Formula & Theory & Remark & Mass density ρ$_{m}$ [g/cc] \\
\hline
non-crystalline cobalt-niobium-boron (71 at.% Co, 18 at.% Nb and 11 at.% B) & ML-DFT (r2SCAN) & a learned potential made the glass & 8.7 \\